Machine-learning estimates, not calculations

Within ML-HSE06 hybrid DFT, Ca_i migration in 3C-SiC in F-43m (doubly positive) is found to have a migration barrier of 2.07 eV. The Be_Hf–Lu_Hf center in HfO2 in Pca21 was studied in ML-HSE06 hybrid DFT (remark: shallow levels aren't counted), where its E(+1/0) - E_VBM equals 0.76 eV. The Te_O–Cu_i center in HfSiO4 in I41/amd was studied in estimated HSE06 hybrid DFT, where its binding energy (energy cost of separating the pair) for Te_O^{+2} + Cu_i^{+2} ⇌ (Te_O-Cu_i)^{+4} equals -0.79 eV. Within ML-estimated HSE06 hybrid DFT, C on Al's site next to Cd on Al's site in alpha-Al2O3 in R-3c (remark: shallow levels aren't counted) is found to have an E(-4/-6) - E_VBM of 7.16 eV.